According to ML-r²SCAN, Al₂Ir₆PtSb₅Ta₅Y₂ [No. 122] has a mean linear CTE at 300 K of 6 ×10⁻⁶ K⁻¹. According to ML-r2SCAN with HSE06 band edges, a Hf monovacancy in hafnium rhodium antimonide (HfRhSb) [No. 216] (remark: further charges may be stable) has a (+/0) charge transition level above the VBM of 0.2 eV.